| Compound | Symmetry | Case | Theory | Result |
|---|---|---|---|---|
| KAlO2 | R-3m | at 300 K | ML-r2SCAN | phonon thermal diffusivity D_ph 5.9 mm²/s |
| orthorhombic SrZn3GaCu3Pd | Cmmm, #65 | - | ML-r2SCAN | dip reflectivity R_dip 51.9 % |
| monoclinic W2Rh6Ir | C2/m, #12 | - | ML-r2SCAN | interband ε_2 at 5 eV 8.5 |
| La2BiNiO6 | P-1 | - | ML-r2SCAN+U | predicted dE_g/d ln V 1.06 eV |
| tetragonal ZrSi4Al5 | P4/mmm, #123 | - | ML-r2SCAN | reflectance (λ = 450 nm) 64.8 % |
| Ca2Ni2S5 | Pbam | - | ML-r2SCAN+U | elastic modulus c44 26.9 GPa |
| tetragonal ZnPt5 | P4/mmm, #123 | - | ML-r2SCAN | spectral width of the indefinite-permittivity range 0.000 eV |
| orthorhombic TaNi5 | Cmmm, #65 | - | ML-r2SCAN | resistivity–mean free path product along the best axis 11.7 ×10⁻¹⁶ Ω m² |
| hexagonal LiSr2AgP2 | P-6m2, #187 | - | ML-r2SCAN+rVV10 shifted to the HSE06 gap | threshold energy for direct absorption of 10 per micrometer 2.42 eV |
| tetragonal TbRuAsO | P4/nmm, #129 | - | ML-r2SCAN | avg. Im ε_inter for λ from 800 to 2500 nm 3.9 |
| trigonal LaGeBO5 | P31, #144 | 300 K | ML-r2SCAN | phonon frequency at which cumulative κ_lat reaches 50% of the total 56.4 cm^-1 |
| double perovskite Sr2CoTeO6 | - | - | ML-r2SCAN | E_coh with spin-orbit coupling 4.87 eV per atom |